Estimated by a model fitted to DFT

A-La2O3, complex of a Fe_La substitution and a lanthanum vacancy by ML-estimated HSE06 => fixed-charge binding energy (q = -3) 0.25 eV
CuAu-I ordered InGaAs2 (space group P-4m2), Zr at a Ga site next to a vacancy on the Ga site, an ordered alloy by ML-HSE06 => binding energy evaluated at the conduction band's bottom 0.97 eV